Crystal  Theory  Remark  Result
In₀.₁₂₅Al₀.₁₂₅Ga₀.₇₅Sb–HgZnSe (31.25% Hg) heterointerface (substrate: GaAs(001))  ML-HSE06 with spin–orbit coupling  this method failed a lab check  conduction band offset (Hg₀.₃₁₂₅Zn₀.₆₈₇₅Se relative to In₀.₁₂₅Al₀.₁₂₅Ga₀.₇₅Sb) -0.5 eV
Ge–ZnSeTe (12.5% Te) heterointerface (substrate: GaAs(001))  ML-HSE06 with spin–orbit coupling  this method failed a lab check  conduction band offset (ZnSe₀.₈₇₅Te₀.₁₂₅ relative to Ge) 0.1 eV
AlAs0.25P0.75/Al0.375Ga0.625As0.0625P0.9375 on AlAs0.125P0.875(110)  ML-HSE06 with spin–orbit coupling  this method failed a lab check  conduction band offset (Al₀.₃₇₅Ga₀.₆₂₅As₀.₀₆₂₅P₀.₉₃₇₅ relative to AlAs₀.₂₅P₀.₇₅) 0.4 eV
InP/GaAs0.75Sb0.25 on InAs0.3125Sb0.6875(001)  ML-HSE06 with spin–orbit coupling  this method failed a lab check  conduction band offset (GaAs₀.₇₅Sb₀.₂₅ relative to InP) -0.3 eV
AlAsSb (12.5% Sb)–AlAs₀.₇₅P₀.₁₂₅Sb₀.₁₂₅ heterointerface (substrate: InAs(001))  ML-HSE06 with spin–orbit coupling  this method failed a lab check  conduction band offset (AlAs₀.₇₅P₀.₁₂₅Sb₀.₁₂₅ relative to AlAs₀.₈₇₅Sb₀.₁₂₅) -0.1 eV
In₀.₇₅Ga₀.₂₅As₀.₈₁₂₅P₀.₁₈₇₅–ZnCdSe (68.75% Zn) heterointerface (substrate: InP(001))  ML-HSE06 with spin–orbit coupling  this method failed a lab check  conduction band offset (Zn₀.₆₈₇₅Cd₀.₃₁₂₅Se relative to In₀.₇₅Ga₀.₂₅As₀.₈₁₂₅P₀.₁₈₇₅) 0.4 eV
Zn₀.₃₇₅Mg₀.₆₂₅S₀.₉₃₇₅Te₀.₀₆₂₅–Zn₀.₇₅Mg₀.₂₅S₀.₅Se₀.₃₁₂₅Te₀.₁₈₇₅ heterointerface (substrate: GaAs(001))  ML-HSE06 with spin–orbit coupling  this method failed a lab check  conduction band offset (Zn₀.₇₅Mg₀.₂₅S₀.₅Se₀.₃₁₂₅Te₀.₁₈₇₅ relative to Zn₀.₃₇₅Mg₀.₆₂₅S₀.₉₃₇₅Te₀.₀₆₂₅) -0.2 eV
InGaAs (12.5% In)–GaAsP (6.25% P) heterointerface (substrate: In₀.₁₂₅Ga₀.₈₇₅As(001))  ML-HSE06 with spin–orbit coupling  this method failed a lab check  conduction band offset (GaAs₀.₉₃₇₅P₀.₀₆₂₅ relative to In₀.₁₂₅Ga₀.₈₇₅As) 0.2 eV